Values estimated by a neural network for real and hypothetical materials (not calculations):

FrSmS2 [R-3m]
functional: ML-r2SCAN+rVV10
C13: 29 GPa

ZrTe2O6 [P321]
functional: ML-HSE06, on the structure from r2SCAN+U, of the electrons alone, at long wavelengths
double refraction: 0.151

ZnInAlTeS₃ [#1]
functional: ML-r2SCAN+rVV10
largest frequency gap in the phonon band structure: 52 1/cm

Y₄ScFe₅ [#123]
functional: ML-r²SCAN
Ranganathan–Ostoja-Starzewski anisotropy index: 0.39